Values estimated by a neural network.

At the ML-r²SCAN+U level, MgMn(CO3)2 (space group R-3) shows a phonon free energy at 298 K of 88 meV atom⁻¹.
At the ML-r²SCAN+rVV10 level, AlGa₂TeAsS₂ (space group P4mm, #99) shows a phonon free energy at 298 K of -10 meV atom⁻¹.
At the ML-r²SCAN+rVV10 level, Bi₄HgSe₇ (space group C2/m, #12) shows a phonon free energy at 298 K of -66 meV atom⁻¹.
According to ML-r²SCAN, ZrRuVGa (space group F-43m, #216) has a phonon free energy at 298 K of -18 meV atom⁻¹.
According to ML-r²SCAN, ReOsSi₂P (space group Pbcn, #60) has a phonon free energy at 298 K of 20 meV atom⁻¹.
According to ML-r²SCAN, La₂Cu(SeO₄)₂(TeO₃)₂ (space group P-1, #2) has a phonon free energy at 298 K of 31 meV atom⁻¹.
At the ML-r²SCAN+U level, BaLu₂NiO₅ (space group Immm, #71) shows a phonon free energy at 298 K of 16 meV atom⁻¹.
According to ML-r²SCAN+rVV10, KBa₁₄Bi₇I₇Br₂Cl (space group R-3m, #166) has a phonon free energy at 298 K of -87 meV atom⁻¹.
According to ML-r²SCAN, GaSbO₃ (space group P-31m, #162) has a phonon free energy at 298 K of 36 meV atom⁻¹.
According to ML-r²SCAN+rVV10, Rb₃Gd₂Br₉ (space group R-3c, #167) has a phonon free energy at 298 K of -84 meV atom⁻¹.
At the ML-r²SCAN+rVV10 level, BaGe₂P₂ (space group R-3m, #166) shows a phonon free energy at 298 K of -24 meV atom⁻¹.
According to ML-r²SCAN+rVV10, Sb2N5F11 (space group C2/c) has a phonon free energy at 298 K of 21 meV atom⁻¹.
According to ML-r²SCAN, K₄NaLi₃Ta₄Al₄O₂₀ (space group P4/nmm, #129) has a phonon free energy at 298 K of 44 meV atom⁻¹.
At the ML-r²SCAN+rVV10 level, YScSe3 (space group P21/m) shows a phonon free energy at 298 K of -30 meV atom⁻¹.
According to ML-r²SCAN, rubidium pertechnetate (space group Pnma, #62) has a phonon free energy at 298 K of 11 meV atom⁻¹.
According to ML-r²SCAN+U, V₂W₃O₁₄ (space group P2₁/c, #14) has a phonon free energy at 298 K of 48 meV atom⁻¹.